Machine-learning estimates for known or invented materials

| compound | symmetry | theory | result |
|---|---|---|---|
| Zn15BeO16 | Cm | ML-PBEsol+U | high-frequency relative permittivity 4.55 |
| Cs3Na3Tl3Br13 | P-1 | ML-r2SCAN | optical dielectric constant calculated with r2SCAN 3.59 |
| Ag2PdHgF8 | P-1 | ML-HSE06 | high-frequency relative permittivity 3.93 |
| Sr2Li2LuTa3O12 | P21/c | ML-r2SCAN | optical dielectric constant calculated with r2SCAN 4.21 |
| MgRhF6 | R-3 | ML-HSE06 | high-frequency relative permittivity 2.55 |
| disodium dichromate (Na2Cr2O7) | Cmce | ML-r2SCAN | high-frequency relative permittivity 3.10 |
| CsKMgZnSi8O19 | P1 | ML-r2SCAN | high-frequency relative permittivity 2.32 |
| MgV3ZnMoO8 | I222 | ML-HSE06 | high-frequency relative permittivity 4.71 |